Machine-learning estimates, not calculations

1. trigonal Ni₂In₃(101̄0) covered by cubic Au(111): surrogate r²SCAN+rVV10 ideal work of separation 2.43 J/m^2